# Surrogate-model predictions for real and hypothetical materials (not simulated directly)

HgAl2Te4 (space group Pc); ML-HSE; estimated bandgap energy 1.93 eV
CaO3 (space group P21/c, #14); ML-HSE; estimated bandgap energy 4.68 eV
KMnICl2 (space group P21/m); ML-HSE; estimated bandgap energy 4.81 eV
ZnSb4(NH3)6S7 (space group P-1); ML-DD-RSH-CAM; estimated bandgap energy 3.22 eV
MgInNpCl6 (space group P-31c, #163); an ML model of an optimally tuned hybrid with spin-orbit coupling; estimated bandgap energy 5.08 eV
Ti5V(PO4)6 (space group P1, #1); ML-HSE; estimated bandgap energy 1.35 eV
CuRhAs (space group Pnma, #62); ML-HSE; estimated bandgap energy 0.00 eV
Sr2Pu2MgBiO9 (space group Pnma, #62); ML-HSE; estimated bandgap energy 1.89 eV
Sr4YSi3Bi2O2 (space group Cmcm, #63); ML-HSE; estimated bandgap energy 0.00 eV
K7Al2GeI3O7 (space group I4/mmm); ML-HSE; estimated bandgap energy 4.54 eV
CaSnTe4Ir2Se4 (space group C2/m, #12); ML-HSE; estimated bandgap energy 0.08 eV
Tl4O(CO3) (space group P21); ML-HSE; estimated bandgap energy 2.45 eV
BTe (space group P63/mmc); ML-HSE; estimated bandgap energy 1.62 eV
K2IrBr4F2 (space group C2/m, #12); ML-HSE; estimated bandgap energy 1.38 eV
Ca3Pd2Sn2 (space group C2/m, #12); ML-HSE; estimated bandgap energy 0.00 eV
MgCa3F8 (space group R-3m, #166); ML-HSE; estimated bandgap energy 9.10 eV
La9InGe3S21 (space group R3, #146); ML-HSE; estimated bandgap energy 2.86 eV
palladium silicide (Pd2Si) (space group P4/nmm, #129); ML-HSE; estimated bandgap energy 0.00 eV
MgZr10O16 (space group P-1); ML-HSE; estimated bandgap energy 0.57 eV
TlSb15I48 (space group Cm, #8); ML-HSE06+D3; estimated bandgap energy 2.17 eV
Ba2Nb2O7 (space group Pnma); ML-HSE; estimated bandgap energy 4.04 eV
ordered K1.5Na0.5WO4 (space group P-3m1, #164); ML-HSE; estimated bandgap energy 6.63 eV
LiZn2GaS4 (space group I-4, #82); ML-DD-r2SCANH; estimated bandgap energy 4.35 eV
Ge2SiI6 (space group R-3, #148); ML-HSE; estimated bandgap energy 2.33 eV
Ti3As2N2 (space group C2/m); ML-HSE; estimated bandgap energy 0.00 eV
Sc4C2I5 (space group C2/m); ML-HSE; estimated bandgap energy 0.00 eV
Ca3Pd2Cu2P4 (space group P-3m1, #164); ML-HSE; estimated bandgap energy 0.00 eV
Ca3Pd7Sb4 (space group C2/m); ML-HSE; estimated bandgap energy 0.00 eV
InBiS3 (space group Pnma, #62); ML-DD-RSH-CAM with spin-orbit coupling; estimated bandgap energy 2.09 eV
Cd2FeScO6 (space group R-3, #148); ML-HSE; estimated bandgap energy 2.15 eV
Ca2Al3SnP3Se15 (space group P-1, #2); ML-HSE; estimated bandgap energy 2.43 eV
K3V2InS12 (space group P63mc); ML-HSE; estimated bandgap energy 2.02 eV